# room-temperature ML-estimated atomic volume for K2Er2Cu6Ge3Te16
value = '28.9 Å³'
The ML-estimated atomic volume Ω of CaGe2N2O2 is on the order of 13.31 Å³/atom.
The ML-estimated volume per atom of Gd0.29Pr0.71 (P63/mmc) equals 33.7 Å³.
The ML-estimated volume per atom of C4Cl2CsHZr4 equals 17.39 Å³ per atom.
Similarly, the ML-estimated atomic volume of As2Cd2.62In0.38 (I4_1/acd) is 24 Å³.
Recall that the ML-estimated average atomic volume of Ag5Hf2F13 (space group C2/m) is 14.54 Å³ per atom.
Zn2Hg2H2Mo2O11 has a room-temperature ML-estimated volume per atom of 13.40 Å³.
HS3O has an ML-estimated atomic volume Ω of 17.62 Å³/atom at room temperature.